# Approximate values from a learned model for real and hypothetical materials (not simulated directly)

trigonal Cu7Al4Ca2Sb8 (P-3) by ML-DFT-r2SCAN -> crystal binding energy relative to isolated atoms 3.4 eV per atom